ML-r2SCAN+rVV10 gives AgAlTi2Se6 (2L) (remark: this method failed a lab check) a reversible work of separation per unit interface area of 0.32 J m-2.

ML-r2SCAN+rVV10 predicts that YTe2S (2L) (remark: this method failed a lab check) has a reversible work of separation per unit interface area of 0.39 J m-2.

ML-r2SCAN+rVV10 gives TaPtTe5 (2L) (remark: this method failed a lab check) a reversible work of separation per unit interface area of 0.35 J m-2.

ML-r2SCAN+rVV10 gives PdSeS (2L) (remark: this method failed a lab check) a reversible work of separation per unit interface area of 0.41 J m-2.

ML-r2SCAN+rVV10 predicts that ThNI (2L) (remark: this method failed a lab check) has a reversible work of separation per unit interface area of 0.28 J m-2.

ML-r2SCAN+rVV10 predicts that MnSe2 (2L) (remark: this method failed a lab check) has a reversible work of separation per unit interface area of 0.32 J m-2.

ML-r2SCAN+rVV10 predicts that CrTe2 (2L) (remark: this method failed a lab check) has a reversible work of separation per unit interface area of 0.51 J m-2.

ML-r2SCAN+rVV10 gives MgMoTeO6 (2L) (remark: this method failed a lab check) a reversible work of separation per unit interface area of 0.51 J m-2.